Approximate values from a learned model for materials that may not exist.

ML-r2SCAN+rVV10 with HSE06 band edges run on ordered Mg0.5Zn0.5Se [R3m, #160], Li_Zn (remark: further charges may be stable) finished: (0/−1) CTL above the VBM = 0.52 eV
ML-r2SCAN+rVV10 with HSE06 band edges run on PdSeS3 [C2/m, #12], N_S (remark: further charges may be stable) finished: (0/−1) CTL above the VBM = 0.88 eV
ML-r2SCAN+rVV10 with HSE06 band edges run on C8H12Cl2Se4 [P21/c, #14], N_Se (remark: further charges may be stable) finished: (0/−1) CTL above the VBM = 1.83 eV
ML-DD-RSH-CAM run on MgHfN2 [Pna21, #33], Li_Mg (remark: further charges may be stable) finished: (0/−1) CTL above the VBM = 1.04 eV
ML-r2SCAN with HSE06 band edges run on CaSiO3 [C2/c, #15], Li_Ca (remark: further charges may be stable) finished: (0/−1) CTL above the VBM = 1.84 eV
ML-hybrid DFT (HSE06) run on Rb12SmAg9Sb8 [Pnma, #62], V_Rb (remark: further charges may be stable; 4f levels left out) finished: (0/−1) CTL above the VBM = 0.17 eV
ML-hybrid DFT (HSE06) run on La2Zr2O7 [C2/m, #12], Al_Zr (remark: further charges may be stable) finished: (0/−1) CTL above the VBM = 1.08 eV
ML-hybrid DFT (HSE06) run on RbMgInAs2 [C2/m], In on Mg's site (remark: further charges may be stable) finished: (0/−1) CTL above the VBM = 1.34 eV
ML-r2SCAN with HSE06 band edges run on MoO3·H2O [P-1], Ta on Mo's site (remark: further charges may be stable) finished: (0/−1) CTL above the VBM = 2.02 eV
ML-r2SCAN+rVV10 with HSE06 band edges run on ordered Ga0.5Al0.5As [I-42d, #122], As_i (remark: further charges may be stable) finished: (0/−1) CTL above the VBM = 1.06 eV
ML-r2SCAN+rVV10 with HSE06 band edges run on MgAg2SiSe4 [I222, #23], Cu_i (remark: further charges may be stable) finished: (0/−1) CTL above the VBM = 1.23 eV
ML-r2SCAN with HSE06 band edges run on BaCO3 [Pmmn, #59], N_O (remark: further charges may be stable) finished: (0/−1) CTL above the VBM = 2.86 eV
ML-r2SCAN with HSE06 band edges run on BaMgO2 [P3121, #152], V_O (remark: further charges may be stable) finished: (0/−1) CTL above the VBM = 4.95 eV
ML-hybrid DFT (HSE06) run on Mg3ZnO4 [Pm-3m], Li on Mg's site (remark: further charges may be stable) finished: (0/−1) CTL above the VBM = 0.01 eV
ML-r2SCAN+rVV10 with HSE06 band edges run on AsSF [P21/m], O on F's site (remark: further charges may be stable) finished: (0/−1) CTL above the VBM = 1.15 eV
ML-hybrid DFT (HSE06) run on ordered MgBr0.5Cl1.5 [R-3m, #166], Te_Br (remark: further charges may be stable) finished: (0/−1) CTL above the VBM = 2.86 eV